Estimated by a model fitted to DFT

formula, system, functional, result
CuAu-I ordered InGaAs2, "Zn substituting for Ga next to the Li-on-In substitution, an ordered alloy", ML-predicted HSE06, pair binding energy for a Fermi level at the conduction band's bottom -0.61 eV
2H-AlN, Fe_Al substitutional defect and an interstitial Na atom side by side, ML-HSE06, fixed-charge binding energy for Fe_Al(0) + Na_i(+1) → Fe_Al–Na_i(+1) 0.16 eV
c-Si, Cu_i-F_i pair, estimated HSE06, binding energy (positive if they attract) (Fermi level at the conduction band's bottom) 0.75 eV
ferroelectric orthorhombic HfO2, nearest-neighbor pair of an O_i interstitial and iron in place of one hafnium atom, ML-predicted HSE06, "energy lowering upon pairing, Fe_Hf(0) + O_i(+2) → Fe_Hf–O_i(+2) 0.62 eV"